According to ML-DD-r²SCANH with spin-orbit coupling, ordered Ga0.5Al0.5As0.5P0.5 in R3m has an estimated band gap of 2.08 eV.

At the ML-PBE0 level, Rb7Si2O7(NO3) in R3 shows an estimated band gap of 3.61 eV.

According to ML-DD-RSH-CAM with spin-orbit coupling, Mn3Ge2MoAs3P3Se6 in P-1 has an estimated band gap of 1.12 eV.

At the ML-HSE06 hybrid DFT level, NaAg3Ir2O6 in C2/m shows an estimated band gap of 0.58 eV.

At the ML-G0W0 with spin-orbit coupling level, ordered RbMg1.5Zn1.5CdSb3 in C2 shows an estimated band gap of 0.88 eV.

At the ML-HSE06 hybrid DFT level, Ba2Ca21Mg7Cu2O32 in P3 shows an estimated band gap of 2.98 eV.

At the ML-HSE06 hybrid DFT level, AgCuLiGaO4 in P2_1/m shows an estimated band gap of 1.40 eV.

According to ML-HSE06 hybrid DFT, Zn4IO2(CO3)3 in C2/c has an estimated band gap of 2.09 eV.

At the ML-HSE06 hybrid DFT level, C14B16CuN6S2 in P-1 shows an estimated band gap of 0.62 eV.

At the ML-HSE06 hybrid DFT level, Sn5H10Pd5C8N6 in P-1 shows an estimated band gap of 1.35 eV.

According to ML-HSE06 hybrid DFT, CoSi26Rh27 in F-43m has an estimated band gap of 0.00 eV.

At the ML-HSE06 hybrid DFT level, RbLiY8Al6O24 in Ccce shows an estimated band gap of 2.68 eV.

At the ML-HSE06 hybrid DFT level, GaO in P-62c shows an estimated band gap of 2.84 eV.

According to ML-HSE06 hybrid DFT, AuCuSi in P-6m2 has an estimated band gap of 0.00 eV.

At the ML-HSE06 hybrid DFT level, Zn13TeC15N2 in P-1 shows an estimated band gap of 0.45 eV.

According to ML-HSE06 hybrid DFT, Pt2SnGe in P-6m2 has an estimated band gap of 0.00 eV.

At the ML-HSE06 hybrid DFT level, Mg2Nb10Ni2Te9O9 in P1 shows an estimated band gap of 0.28 eV.

According to ML-HSE06 hybrid DFT, Hf6C3O2N in C2/m has an estimated band gap of 0.00 eV.

According to ML-HSE06 hybrid DFT, C12H14Cl2N2 in P-1 has an estimated band gap of 3.81 eV.

At the ML-HSE06 hybrid DFT level, Li3Al(HAsO4)(AsO4)(OH) in C2/m shows an estimated band gap of 6.04 eV.

According to ML-HSE06 hybrid DFT, Cd2UF8 in I-42m has an estimated band gap of 3.45 eV.

At the ML-HSE06 hybrid DFT level, Rb5TlI6 in C2/m shows an estimated band gap of 4.64 eV.

At the ML-DD-r²SCANH with spin-orbit coupling level, scandium orthoborate in R-3c shows an estimated band gap of 7.86 eV.

At the ML-HSE06 hybrid DFT level, sodium cobalt oxide in R-3m shows an estimated band gap of 4.06 eV.

According to ML-HSE06 hybrid DFT, Ho2Au2Ge in P-1 (remark: 4f levels left out) has an estimated band gap of 0.00 eV.

According to ML-GW (G₀W₀@r²SCAN), NaInCa2 in P2_12_12_1 has an estimated band gap of 0.72 eV.

According to ML-HSE06 hybrid DFT, NiPd3 in C2/m has an estimated band gap of 0.00 eV.

According to ML-HSE06 hybrid DFT, Ba2YMnO6 in Fm-3m has an estimated band gap of 0.00 eV.

At the ML-HSE06 hybrid DFT level, Mg2Al2Se4S in P-3m1 shows an estimated band gap of 2.26 eV.

At the ML-HSE06 hybrid DFT level, Cs21Mo7PO34 in Fm-3m shows an estimated band gap of 3.54 eV.

According to ML-HSE06 hybrid DFT, bismuth indate in Pnma has an estimated band gap of 3.78 eV.

At the ML-HSE06 hybrid DFT level, Rb3Ag2InAu9 in P-3m1 shows an estimated band gap of 0.00 eV.